A fitted model's guesses for materials that may not exist (not simulated directly):

| crystal | space group | method | estimated minimum direct band gap with spin-orbit coupling [eV] |
|---|---|---|---|
| orthorhombic O₈Ta₂W | Cmmm, #65 | ML-r²SCAN | 2.01 |
| monoclinic Rb₂S₆SnTh₂ | C2/m, #12 | ML-r²SCAN+rVV10 | 2.40 |
| orthorhombic As₃Ba₃OTa | Pnma, #62 | ML-HSE | 1.66 |
| monoclinic At₃Hg | C2, #5 | ML-HSE | 0.94 |